Values estimated by a neural network for materials that may not exist (not calculations):

Task: estimate the ML-r2SCAN meta-GGA result for RbPN2 [I-42d, tetragonal] (temp. 300 K).
Answer: lattice thermal conductivity κ_pure of isotopically pure material 12.5 W m-1 K-1